| compound | space group | theory | elastic constant C13 [GPa] |
|---|---|---|---|
| Na₂TlSbAs₂F₁₈ | P3m1 | ML-DFT-r2SCAN | 12 |
| Te₂Sc₂O | P4/mmm | ML-DFT-r2SCAN | 24 |